crystal & theory & remark & density [g/cm³] \\
\hline
Si22.3Al6.2Ti5.8O65.6 glass & ML-r²SCAN+rVV10 & a learned potential made the glass & 2.49 \\
Mg19.3Al18.4La6.1O56.1 glass & ML-r²SCAN+rVV10 & a learned potential made the glass & 3.70 \\